# ML estimates for materials that may not exist

ML-r²SCAN run on amorphous Si92Sr8 oxynitride with 37% N (remark: a learned potential made the glass) finished: predicted band gap (tail states included) = 3.45 eV
ML-r²SCAN run on a-Al–Ta–Si–O (18.1 at.% Al, 13.3 at.% Ta, 2.7 at.% Si and 65.9 at.% O) (remark: a learned potential made the glass) finished: predicted band gap (tail states included) = 3.82 eV
ML-HSE run on a-Ti–Si–O (18 at.% Ti, 15.3 at.% Si and 66.7 at.% O) (remark: a learned potential made the glass) finished: predicted band gap (tail states included) = 4.35 eV
ML-r²SCAN run on a-Mg–Sc–Si–O (34.3 at.% Mg, 9.3 at.% Sc, 2.8 at.% Si and 53.7 at.% O) (remark: a learned potential made the glass) finished: predicted band gap (tail states included) = 3.69 eV
ML-r2SCAN+D3 run on a-SbTeSeS (atomic ratio Sb:Te:Se:S = 15:22:40:23) (remark: a learned potential made the glass) finished: predicted bandgap energy with band tails omitted = 1.12 eV
ML-r²SCAN run on amorphous Al40La34Si26 oxide (remark: a learned potential made the glass) finished: predicted band gap (tail states included) = 4.34 eV
ML-HSE run on a-SiS₃ (remark: a learned potential made the glass) finished: predicted bandgap energy with band tails omitted = 3.76 eV
ML-r²SCAN run on a-Si–Sr–Al–O (18.6 at.% Si, 12.8 at.% Sr, 7.4 at.% Al and 61.2 at.% O) (remark: a learned potential made the glass) finished: predicted band gap (tail states included) = 4.33 eV
ML-r²SCAN run on a-Al–La–Ta–O (19.2 at.% Al, 12.4 at.% La, 6 at.% Ta and 62.4 at.% O) (remark: a learned potential made the glass) finished: predicted band gap (tail states included) = 4.17 eV
ML-r2SCAN+D3 run on a-GaSiAsS (atomic ratio Ga:Si:As:S = 8:21:35:36) (remark: a learned potential made the glass) finished: predicted bandgap energy with band tails omitted = 1.84 eV
ML-HSE run on amorphous Cu61Si27Ti12 oxide (remark: a learned potential made the glass) finished: predicted band gap (tail states included) = 4.19 eV
ML-HSE run on amorphous Ge46Sb12As10Te32 (remark: a learned potential made the glass) finished: predicted bandgap energy with band tails omitted = 1.26 eV
ML-HSE run on a-Si–Al–La–Y–O (15.5 at.% Si, 8.1 at.% Al, 7 at.% La, 6.3 at.% Y and 63.1 at.% O) (remark: a learned potential made the glass) finished: predicted band gap (tail states included) = 5.70 eV
ML-r²SCAN run on a-Al–Mg–Ga–O (30.8 at.% Al, 8.3 at.% Mg, 2.5 at.% Ga and 58.3 at.% O) (remark: a learned potential made the glass) finished: predicted band gap (tail states included) = 3.81 eV
ML-HSE run on a-Si–La–O–N (24.6 at.% Si, 12.7 at.% La, 52.1 at.% O and 10.7 at.% N) (remark: a learned potential made the glass) finished: predicted band gap (tail states included) = 4.71 eV
ML-r²SCAN run on amorphous Ta49Si37Ti7Sc7 oxynitride with 30% N (remark: a learned potential made the glass) finished: predicted band gap (tail states included) = 2.42 eV
ML-HSE run on a-GaGeS (atomic ratio Ga:Ge:S = 13:10:77) (remark: a learned potential made the glass) finished: predicted bandgap energy with band tails omitted = 2.55 eV
ML-HSE run on a-La–Si–Ta–O–N (21 at.% La, 11.6 at.% Si, 4.9 at.% Ta, 53.8 at.% O and 8.8 at.% N) (remark: a learned potential made the glass) finished: predicted band gap (tail states included) = 4.49 eV
ML-HSE run on a-Mg–Si–O (34.5 at.% Mg, 10.3 at.% Si and 55.2 at.% O) (remark: a learned potential made the glass) finished: predicted band gap (tail states included) = 4.86 eV
ML-HSE run on a-Si–Sc–Ti–O–N (28.6 at.% Si, 7.2 at.% Sc, 1.9 at.% Ti, 43.6 at.% O and 18.7 at.% N) (remark: a learned potential made the glass) finished: predicted band gap (tail states included) = 3.74 eV
ML-r²SCAN run on amorphous Sr66Al34 oxynitride with 12% N (remark: a learned potential made the glass) finished: predicted band gap (tail states included) = 2.40 eV
ML-r²SCAN run on amorphous Mg55Si27Sr18 oxide (remark: a learned potential made the glass) finished: predicted band gap (tail states included) = 3.97 eV
ML-r2SCAN+D3 run on a-GeSiSe (atomic ratio Ge:Si:Se = 33:18:49) (remark: a learned potential made the glass) finished: predicted bandgap energy with band tails omitted = 1.56 eV
ML-HSE run on a-Si–Mg–O–N (34 at.% Si, 2.2 at.% Mg, 51.1 at.% O and 12.8 at.% N) (remark: a learned potential made the glass) finished: predicted band gap (tail states included) = 4.88 eV